Estimates for ideal, clean interfaces

[surrogate r2SCAN+rVV10] pyrochlore gadolinium stannate (110) on top of monoclinic arsenic triselenide (010): work of separation = 0.29 J/m²
[surrogate r2SCAN+rVV10] Pm-3m HfRu(110) on Pm-3m RbCaF3(100) (remark: this method failed a lab check: work of separation): work of separation = 1.16 J/m²
[surrogate r2SCAN+rVV10] P-3m1 La2O3(0001) on I4/mmm Sr2TiO4(001): work of separation = 0.73 J/m²
[surrogate r2SCAN+rVV10] loellingite iron diarsenide (010) on top of hexagonal zinc oxide (11-20): work of separation = 1.01 J/m²